Surrogate-model predictions

the Co2MnGa (110) [Fm-3m]/InGaP2 (100) [P-4m2] [zincblende (110)] interface was studied in ML-estimated r2SCAN+rVV10 (remark: this method failed a lab check: work of separation), where its work of separation per unit area equals 2.44 J/m2.
Within ML-estimated r2SCAN+rVV10, Pm-3m SrHg(110) on Pnma Ir3Si4(100) is found to have a work of separation per unit area of 1.96 J/m2.
the CuS (0001) [P63/mmc]/NaI (100) [Fm-3m] interface was studied in ML-estimated r2SCAN+rVV10 (remark: this method failed a lab check: work of separation), where its work of separation per unit area equals 0.43 J/m2.
the AlP (110) [F-43m]/CaMg2N2 (0001) [P-3m1] interface was studied in ML-estimated r2SCAN+rVV10, where its work of separation per unit area equals 1.13 J/m2.
the CuAl (001) [C2/m]/YB4 (100) [P4/mbm] interface was studied in ML-estimated r2SCAN+rVV10, where its work of separation per unit area equals 2.58 J/m2.
Pmc21 AlGaN2(010) [wurtzite (10-10)] on R-3m Tl2O(0001) was studied in ML-estimated r2SCAN+rVV10, where its work of separation per unit area equals 0.68 J/m2.
Within ML-estimated r2SCAN+rVV10, the Pd7Se2 (001) [P21/c]/NaMgF3 (101) [Pnma] interface (remark: this method failed a lab check: work of separation) is found to have a work of separation per unit area of 0.53 J/m2.
Within ML-estimated r2SCAN+rVV10, a TiAl (101)/wurtzite-type GaN (10−10) stack (remark: this method failed its lab check) is found to have an interface separation energy of 2.9 J/m2.